Values estimated by a neural network (not first-principles results).

Calculations on RuMo5AgCa6Sr5 (#1) with ML-DFT (r2SCAN) yield a shear modulus of elasticity of 13.8 GPa.
Calculations on C12H10Cl2HgN2 (#2) with ML-r2SCAN+rVV10 yield a shear modulus of elasticity of 5.2 GPa.
Calculations on HfIrRh2 intermetallic (#123) with ML-DFT (r2SCAN) yield a shear modulus of elasticity of 142 GPa.
Calculations on ordered Cs0.5Rb0.5S9 (#1) with ML-r2SCAN+rVV10 yield a shear modulus of elasticity of 4.64 GPa.
With ML-DFT (r2SCAN), we obtain for NbFe2Si4O11 (#87) a shear modulus of elasticity of 38.9 GPa.
With ML-r2SCAN+U, we obtain for the calcium magnesium molybdenum oxide Ca2MgMoO6 (#14) a shear modulus of elasticity of 86 GPa.
With ML-DFT (r2SCAN), we obtain for HgAg2GeSe2S2 (#1) a shear modulus of elasticity of 13.5 GPa.
With ML-DFT (r2SCAN), we obtain for Al3InCuTeAu2 (P-1) a shear modulus of elasticity of 27.7 GPa.
With ML-r2SCAN+rVV10, we obtain for Y3Zr2Ni4Ag6 intermetallic (#156) a shear modulus of elasticity of 36.4 GPa.
With ML-DFT (r2SCAN), we obtain for SrTaPd6 intermetallic (#99) a shear modulus of elasticity of 55 GPa.
Calculations on ordered TiTe0.5S0.5 (#194) with ML-DFT (r2SCAN) yield a shear modulus of elasticity of 61 GPa.
Calculations on the platinum molybdenum oxide PtMoO4 (#82) with ML-DFT (r2SCAN) yield a shear modulus of elasticity of 11.3 GPa.